Learned estimates of DFT results for known or invented materials (not calculations).

With ML-r²SCAN+rVV10 with HSE06 band edges, we obtain for a Pt (111) (Fm-3m) contact to RuSi (100) (P2$_{1}$3) (remark: this method failed a lab check) a Schottky barrier Φ$_{n}$ of 0.42 eV.

Calculations on Fm-3m ThGe(100) on P4/nmm WO3(001) with ML-r²SCAN+rVV10 with HSE06 band edges (remark: this method failed a lab check) yield a Schottky barrier Φ$_{n}$ of -0.76 eV.